Estimates for ideal, clean interfaces

{"formula": "Co2B(101) deposited on Sm(0001)", "xc": "estimated r2SCAN+rVV10", "work of separation [J/m²]": 3.65}
{"formula": "NbAu2(10-11) deposited on NdPt2(110)", "xc": "estimated r2SCAN+rVV10", "work of separation [J/m²]": 3.17}
{"formula": "Ta5Ge3(101) deposited on SrCu2O2(100)", "xc": "estimated r2SCAN+rVV10", "remark": "this method failed a lab check: work of separation", "work of separation [J/m²]": 2.17}
{"formula": "YRh2(110) deposited on TaN(10-11) [P-62m]", "xc": "estimated r2SCAN+rVV10", "work of separation [J/m²]": 3.41}
{"formula": "V2GaC(0001) deposited on NiSb(0001)", "xc": "estimated r2SCAN+rVV10", "work of separation [J/m²]": 4.09}
{"formula": "Os(0001) on LiCl(110)", "xc": "estimated r2SCAN+rVV10", "remark": "this method failed a lab check: a work of adhesion's change between two substrates", "work of separation [J/m²]": 0.66}
{"formula": "Mg(10-10) deposited on B6As(10-11)", "xc": "estimated r2SCAN+rVV10", "remark": "this method failed a lab check: work of separation", "work of separation [J/m²]": 2.55}
{"formula": "ZnTe(111)B deposited on cubic CdS(111)A", "xc": "estimated r2SCAN+rVV10", "work of separation [J/m²]": 1.26}
{"formula": "ZrSiSe(001) deposited on NdS(100)", "xc": "estimated r2SCAN+rVV10", "work of separation [J/m²]": 0.76}
{"formula": "AlB2-type YSi2(11-20) deposited on Ti(10-11)", "xc": "estimated r2SCAN+rVV10", "work of separation [J/m²]": 3.08}
{"formula": "Fm-3m Au(110) on P63/mmc Os(0001)", "xc": "estimated r2SCAN+rVV10", "work of separation [J/m²]": 3.27}
{"formula": "V3B4(110) deposited on Hf2Si(001)", "xc": "estimated r2SCAN+rVV10", "work of separation [J/m²]": 4.35}
{"formula": "CoAl(110) on MoN(10−10)", "xc": "estimated r2SCAN+rVV10", "remark": "this method has passed no lab check, and failed one on pairs that react", "work of separation [J/m²]": 3.01}
{"formula": "Al(111) deposited on NbB2(0001)", "xc": "estimated r2SCAN+rVV10", "work of separation [J/m²]": 4.18}
{"formula": "AgMg(110) on Ca-terminated CaZrO3(010)", "xc": "estimated r2SCAN+rVV10", "remark": "this method failed a lab check: a work of adhesion's change between two substrates", "work of separation [J/m²]": 0.99}
{"formula": "Hf5Ge3(10-10) deposited on orthorhombic BaTiO3(010)", "xc": "estimated r2SCAN+rVV10", "remark": "this method failed a lab check: work of separation", "work of separation [J/m²]": 2.5}
{"formula": "cubic ZnS(110) deposited on PtO2(110)", "xc": "estimated r2SCAN+rVV10", "work of separation [J/m²]": 1.28}
{"formula": "R-3m PtTe(0001) on Pm-3m NiAl(110)", "xc": "estimated r2SCAN+rVV10", "work of separation [J/m²]": 1.1}
{"formula": "RbH(110) deposited on SrAs(10-10)", "xc": "estimated r2SCAN+rVV10", "work of separation [J/m²]": 0.79}
{"formula": "P21/m Ta2Se3(10-1) on Fm-3m TbN(100)", "xc": "estimated r2SCAN+rVV10", "remark": "this method failed a lab check: work of separation", "work of separation [J/m²]": 0.71}
{"formula": "SrAg5(11-21) deposited on PdCoO2(0001)", "xc": "estimated r2SCAN+rVV10", "work of separation [J/m²]": 2.98}
{"formula": "TbHg(100) deposited on Cd(0001)", "xc": "estimated r2SCAN+rVV10", "work of separation [J/m²]": 1.88}
{"formula": "InP(110) deposited on Ba3MgNb2O9(11-20)", "xc": "estimated r2SCAN+rVV10", "work of separation [J/m²]": 1.03}
{"formula": "YbHg(110) deposited on HgIn(11-20)", "xc": "estimated r2SCAN+rVV10", "work of separation [J/m²]": 1.78}
{"formula": "Ni3C(01-12) deposited on YNi2(110)", "xc": "estimated r2SCAN+rVV10", "work of separation [J/m²]": 3.99}
{"formula": "I-4 Ni3P(110) on Pnma BaH2(001)", "xc": "estimated r2SCAN+rVV10", "remark": "this method failed a lab check: work of separation", "work of separation [J/m²]": 1.17}
{"formula": "TiSb2(101) deposited on BaMg2As2(10-11)", "xc": "estimated r2SCAN+rVV10", "remark": "this method failed a lab check: work of separation", "work of separation [J/m²]": 0.71}
{"formula": "F-43m NiMnSb(111) on Fm-3m NaBr(110)", "xc": "estimated r2SCAN+rVV10", "remark": "this method failed a lab check: work of separation", "work of separation [J/m²]": 0.63}
{"formula": "AlTi4N3(0001) deposited on FeNi3(111)", "xc": "estimated r2SCAN+rVV10", "work of separation [J/m²]": 5.56}
{"formula": "Fm-3m HfC(100) on I4/mcm Zr2Ni(101)", "xc": "estimated r2SCAN+rVV10", "work of separation [J/m²]": 3.1}
{"formula": "Imm2 Cu2GeTe3(010) on Pnma GeS(100)", "xc": "estimated r2SCAN+rVV10", "remark": "this method failed a lab check: work of separation", "work of separation [J/m²]": 0.33}
{"formula": "YB12(111) deposited on Nb(110)", "xc": "estimated r2SCAN+rVV10", "work of separation [J/m²]": 6.95}